# ML estimates for real and hypothetical materials (not simulated directly)

orthorhombic CuBe2BS4(010) (Pmn2_1, no. 31) by ML-r2SCAN+rVV10 -> surface formation energy 0.63 J m-2
Sr0.5Ca0.5SnO3/PbHf0.5Sn0.5O3 on La0.5Y0.5ScO3(001) by an ML model of a dielectric-dependent hybrid + SOC (remark: this method failed a lab check) -> valence band step from PbHf0.5Sn0.5O3 to Sr0.5Ca0.5SnO3 -1.31 eV
tetragonal InSb2P3 (I-42m, no. 121) by ML-r2SCAN+rVV10 -> elastic shear modulus 22.4 GPa
Fm-3m silver chloride (100)/F-43m indium antimonide (111)A by ML-r2SCAN+rVV10 with HSE06 band edges -> valence band step from InSb to AgCl -1.58 eV
cubic Sn6In2C (Fm-3m, no. 225) by ML-HSE06 -> estimated electronic band gap 0.00 eV
Zr2Pd/aluminum nitride (000-1) by ML-r²SCAN -> interfacial energy σ 1.61 J m-2
tetragonal CrAlSe2 (I4_1/amd, no. 141) by ML-r²SCAN -> orientation-averaged linear expansion coefficient α(300 K) 17.3 10⁻⁶/K
trigonal Mg12Si2Te3W2O25(11-24) (P-31c, no. 163) by ML-r2SCAN+U -> ionization potential 4.49 eV
monoclinic K9Rb3B4O12 (P2_1, no. 4) by ML-r²SCAN -> m_e* 0.55 m₀
amorphous In57Hf43 oxide by ML-r2SCAN+rVV10 (remark: a learned potential made the glass) -> Young's modulus 121 GPa
tetragonal Fr2NaMn2F7 (I4/mmm, no. 139) by ML-r2SCAN+U -> m_e* 0.44 m₀
amorphous Hf63Ba23Si7Al7 oxide by ML-r2SCAN with HSE06's shift (remark: a learned potential made the glass; this method failed a lab check) -> estimated band gap energy by the Tauc method 5.59 eV
cobalt(10-10)/1L-ZrS2 by ML-r2SCAN+rVV10 with HSE06 band edges (remark: this method failed a lab check) -> Schottky barrier height for electrons 0.50 eV
cobalt(10-10)/1L-α-In2Se3 (tetrahedral indium down) by ML-r2SCAN+rVV10 -> W_ad (unrelaxed) 3.02 J m-2
trigonal Y7In2Pd2Au5 (P-3m1, no. 164) by ML-r2SCAN, quasi-harmonic to first order -> average linear CTE at room temperature (r2SCAN) 13.5 10⁻⁶/K
Co2GeH (P63/mmc) by ML-r²SCAN -> K_0 174 GPa
rhombohedral Cu2Si3Te3 (R-3, no. 148) by ML-HSEsol -> static relative permittivity 12.7
cubic MgCu4Sc (F-43m, no. 216) by ML-r²SCAN -> ħω_p 5.05 eV
monoclinic LaCrO4Cl (P2_1/c, no. 14), neutral chlorine monovacancy (VCl), Cl-rich limit by ML-r2SCAN+U -> ΔE_f 2.36 eV
P4/nmm Ba2OTe(001) covered by P-3m1 Rb2PtC2(11-20) by ML-r2SCAN+rVV10 (remark: this method failed a lab check) -> work of separation (WoS) 0.38 J m-2
Fm-3m KF(100) on Fm-3m SnF3(110) by ML-r2SCAN+rVV10 with HSE06 band edges -> valence band step from SnF3 to KF -1.77 eV
tetragonal Ac2SeNI (I-4m2, no. 119) by ML-r2SCAN+rVV10 -> m_e* 0.46 m₀
Pbcn FeAl3Si2(001)/Fm-3m calcium sulfide (100) contact by ML-r2SCAN+rVV10 with HSE06 band edges (remark: this method failed a lab check) -> Schottky barrier height for electrons 0.60 eV
gallium nitride channel with a Hf0.8Sr0.2O1.31N0.33 dielectric by ML-r2SCAN with hybrid band edges (remark: a learned potential made the glass; this method failed a lab check) -> ΔE_c (Hf0.8Sr0.2O1.31N0.33 minus GaN) 1.62 eV
TbZnAl (P63/mmc), (10-14) surface by ML-r²SCAN -> surface formation energy 1.25 J m-2
bilayer LaAgP2Se6 by ML-r2SCAN+rVV10 (remark: this method failed a lab check) -> reversible work of separation per unit interface area 0.261 J m-2
trigonal Nd2TeSe2 (P-3m1, no. 164), neutral selenium monovacancy (VSe), Se-rich limit by ML-r²SCAN -> ΔE_f 4.18 eV
tetragonal Ba7Ce14Ir7Pt5(101) (P4/nmm, no. 129) by ML-r2SCAN+rVV10 -> surface formation energy 0.82 J m-2
cubic YTiTe2AsC (Fm-3m, no. 225) by ML-r2SCAN, quasi-harmonic to first order -> average linear CTE at room temperature (r2SCAN) 14.1 10⁻⁶/K
Cs2Au2InS4 (Fddd) by ML-r2SCAN+rVV10 -> hole effective mass 3.4 m₀
alumina–crystalline Hf3NbC4 interface by ML-r²SCAN (remark: a learned potential made the glass; this method failed a lab check) -> EWF 4.07 eV
tetragonal Ba4In2Te2Se5 (P4/mbm, no. 127), potassium substituting for barium (KBa) by ML-r2SCAN+rVV10 with HSE06 band edges (remark: further charges may be stable) -> (0/-) defect level above the top of the valence band 0.40 eV